Machine-learning estimates for possibly hypothetical materials

a-Nb2O5-Y2O3 (molar ratio 72:28) by ML-r²SCAN with HSE06's shift (remark: a learned potential made the glass; this method failed a lab check) → estimated Tauc gap 4.3 eV